Neither calculated nor measured, every value below is a machine-learned model's estimate of what the named method would find. Some random noise has been added.

Evaluating the binding energy for the first-neighbour pair formed by substitutional Bi on the La site and Co at a site normally held by Al in rhombohedral LaAlO3 (remark: all defects neutral) with estimated HSE06 gives 0.6 eV.
Estimated r2SCAN predicts the solute segregation energy (energy with the dopant at its preferred interface site less that with it in the semiconductor) for Sb on a host lattice site at the buried interface of YC2 (relaxed from COD 1532420)-covered Ge(111) (remark: an idealized interface) to be -1.2 eV.
With the estimated HSE06 functional, the neutral-pair binding energy for a complex of substitutional Sc and one Sc atom in an interstitial position at nearest-neighbour separation in silicon works out to 2.2 eV.
If you need the interfacial work of separation (both surfaces relaxed, impurity retained by the one that binds it more strongly) for the interface between Sn(100) and AlF3(11-20) (rhombohedral trifluoride structure) containing an amount of Cl equivalent to 2.00 ML (remark: not checked against measurements), estimated r2SCAN gives 0.1 J/m².
The entry for a pair of adjacent defects in Ge (Fd-3m) comprising Ca on a host lattice site and Sn occupying one Ge site records the estimated HSE06 defect-pair binding energy (all species neutral, positive for attraction) as about 0.27 eV.
The estimated HSE06 result for the pairwise binding energy of a single Li atom replacing Mo as a nearest neighbour of the Mo vacancy in monolayer MoSe2 (remark: all defects neutral) is 0.83 eV.
The estimated HSE06 functional places the neutral complex binding energy for 4H-SiC containing the Re-on-Si substitution and the Nb_i defect as nearest neighbours at 3.51 eV.
The estimated r2SCAN+rVV10 data give the relaxed work of separation (impurity left on the energetically preferred surface) for the Fe(110)-on-B-ended aluminium diboride-type TiB2(0001) interface carrying 1.3e15 atoms/cm² of N (remark: this method has passed no lab check, and failed one on pairs that react) as 2.05 J/m².
For the Ga(010)/CrB-type TaB(111) interface with Cr at 1.25 monolayer coverage (remark: this method has passed no lab check, and failed one on pairs that react), the relaxed separation work at the estimated r2SCAN+rVV10 level of theory is 4.3 J/m².
[estimated r2SCAN+rVV10] The work of separation (relaxed separated slabs minus the joined interface, per unit area, with the impurity on its preferred side) for Mg(0001)/TiB(101) (FeB structure) with Cr at a coverage of 0.38 ML between film and substrate (remark: this method has passed no lab check, and failed one on pairs that react) is 2.2 J/m².
Evaluating the binding energy (cost of moving the two defects far apart, all species neutral) for the Pd_i defect adjacent to Cl at a site normally held by O in ZnO with estimated HSE06 gives about 0.03 eV.
We consider B-ended aluminium diboride-type NbB2(0001) covered first with Cl at a dose of 1.1e15 cm^-2 and then with CuAu(101) (remark: this method has passed no lab check, and failed one on pairs that react), for which the estimated r2SCAN+rVV10 work of adhesion (energy per area to part the interface into relaxed surfaces, leaving the impurity where the energy is lower) is 1.34 J/m2.
Note that the estimated r2SCAN+rVV10 relaxed separation work for Ag(111) on Zr-ended aluminium diboride-type ZrB2(0001) with a sheet density of 3.3e14 N atoms per cm² trapped beneath the film (remark: this method has passed no lab check, and failed one on pairs that react) is 2.5 J/m2.
